{"formula": "Mg4TiNbRh4", "sg": "Cmmm", "xc": "ML-r²SCAN", "small-sphere absorption in water over the 400–700 nm range [μm²/μm³]": 12.8}
{"formula": "Cs2KUCl6", "sg": "Fm-3m", "xc": "ML-r²SCAN+U+rVV10", "valence-band separation E_v1 − E_v2 within the VBM spin channel [eV]": 0.000}
{"formula": "Hf3Ti2V5O20F5", "sg": "P63", "xc": "ML-r²SCAN+rVV10", "energy difference between the first and second conduction bands [eV]": 0.02}
{"formula": "BaGaH5", "sg": "P21", "xc": "ML-r²SCAN", "estimated E_g (direct) [eV]": 3.89}
{"formula": "PdPtZn2", "sg": "P4/mmm", "xc": "ML-r²SCAN", "Im ε_inter at ħω = 0.5 eV": 20.6}
{"formula": "tetragonal V2RhIr5", "sg": "P4/mmm, No. 123", "xc": "ML-r²SCAN", "small-sphere absorption in water over the 400–700 nm range [μm²/μm³]": 5.78}
{"formula": "tetragonal Ag7CaPt2", "sg": "I4/mmm, No. 139", "xc": "ML-r²SCAN", "cohesion energy [eV per atom]": 3.47}
{"formula": "Ba2CuMgSc2F14", "sg": "C2/c", "xc": "ML-r²SCAN+U", "spontaneous magnetization [T]": 0.052}